Compound & Symmetry & System & Theory & Remark & Result \\
\hline
Ca2AsN3 & Cmc2_1, No. 36 & - & ML-r²SCAN+rVV10 & - & average LTC at 300 K excluding isotope scattering, from r2SCAN Boltzmann transport calculations 10.6 W/(m·K) \\
Sm3LaPt4O14 & R-3m & - & ML-r²SCAN+rVV10 & - & formation enthalpy -2.24 eV atom⁻¹ \\
Sr3Co2O6 & Ia-3d, No. 230 & - & ML-r2SCAN meta-GGA & - & G 60 GPa \\
Y2MoO4(SeO3)2 & P-1, No. 2 & - & ML-r2SCAN meta-GGA & - & estimated VBM–CBM gap 3.38 eV \\
Rh5Mn4Ge & Immm, No. 71 & - & ML-r²SCAN, quasi-harmonic to first order & - & direction-averaged linear expansion coefficient α_L(300 K) computed with the r2SCAN functional 10.3 ppm/K \\
Cs2NaFeH6 & P-3m1, No. 164 & (0001)-oriented surface & ML-r2SCAN meta-GGA & - & ionization energy 2.20 eV \\
KIn(SeO4)2 & Cm & - & ML-r2SCAN meta-GGA & - & estimated VBM–CBM gap 3.51 eV \\
AgGeSb3S6 & P2_1, No. 4 & - & ML-HSE06 hybrid DFT & - & estimated VBM–CBM gap 1.88 eV \\
nickel monoaluminide (110)/niobium pentoxide (111) interface & - & - & ML-r²SCAN+rVV10 with HSE06 band edges & - & Schottky barrier to the conduction band 0.39 eV \\
amorphous SiO2–HfO2 dielectric stack incorporating a layer of B–Mg–O with cation fractions of 50% B and 50% Mg & - & - & ML-r2SCAN meta-GGA & a learned potential made the glass; this method failed a lab check; the HfO2 is largely crystalline & ΔV_T -0.281 V \\
amorphous Sb78Sc14Ta8 oxynitride with 9% N & - & - & an ML model of a learned potential & - & mass density 5.08 g/cm3 \\
KYbP3O9 & P-6c2, No. 188 & - & ML-r2SCAN meta-GGA & - & estimated VBM–CBM gap 0.07 eV \\
Rb4TiCuBr8 & C2/m & - & ML-r²SCAN+U+rVV10 & - & CBM effective mass 8.0 m0 \\
Cs2SrCaSm2Se6 & R3, No. 146 & - & ML-r²SCAN+rVV10 & - & average LTC at 300 K excluding isotope scattering, from r2SCAN Boltzmann transport calculations 2.14 W/(m·K) \\
Ni4PtZn5 & Aea2, No. 41 & - & ML-r2SCAN meta-GGA & - & G 61 GPa \\
La2HfZrP4 & P2/m & - & ML-r2SCAN meta-GGA & - & ħω_p 4.54 eV \\
C14H20O2S & Cm, No. 8 & - & ML-r2SCAN meta-GGA & - & compression modulus 9.7 GPa \\
Cu3Sc2AlO6 & R-3c, No. 167 & (10-14)-oriented surface, from the bulk band edges & ML-r²SCAN+rVV10 & - & ionization energy 4.71 eV \\
Ba3MnThS6 & R-3c, No. 167 & carriers: holes & ML-HSE06 with spin-orbit coupling where it matters, averaged at 300 K, over all directions & - & average hole effective mass (HSE06) 3.16 m0 \\
V5Zn & Fdd2, No. 43 & vanadium–zinc anti-site defect pair, charge: 0 & ML-r2SCAN meta-GGA & - & site-exchange energy for two neighboring atoms 0.31 eV \\
BTeSe glass (atomic ratio B:Te:Se = 15:41:44) & - & - & ML-r²SCAN+rVV10 & a learned potential made the glass & modulus of elasticity 17.3 GPa \\
Y2CoGa & Fm-3m, No. 225 & point defect v_Ga⁰, under gallium-rich conditions & ML-r2SCAN meta-GGA & - & formation enthalpy 2.06 eV \\
Fm-3m SrS(100) on I-42d AgGaTe2(110) & - & - & ML-r²SCAN+rVV10 with HSE06 band edges & - & band offset VBM(film) − VBM(substrate) -1.33 eV \\
Pr6Mg5B4O20 & Imm2 & - & ML-r2SCAN meta-GGA & without LO-TO splitting & maximum zone-center phonon frequency (no LO-TO splitting) 1211 cm⁻¹ \\